Surrogate-model predictions

[estimated r²SCAN+rVV10] cubic ScPd3(100)/palmierite-type Ba3P2O8(0001) interface (remark: this method failed a lab check: work of separation): interfacial work of separation = 0.6 J m-2